Estimates, from a fitted model

Columns: ML-estimated fundamental band gap [eV]; ML-estimated bulk modulus [gigapascals]
cesium sodium aluminum chloride (Cs2NaAlCl6): 7.1 22
cubic europium cobalt nickel oxide (EuCo3Ni4O12) [#204]: 0.19 200
Cu1.2Cd1.8NaSn2O6: 2.0 100
gallium tin phosphide (GaSn4P8): 1.0 56
tantalum iron molybdenum oxide (TaFeMo4O16): 2.3 61
RbAg5(PO4)2: 2.7 67
potassium rubidium palladium oxide (K0.06Rb1.94PdO2): 1.9 59
Si0.04Ge0.96Sb2Te4: 0.41 34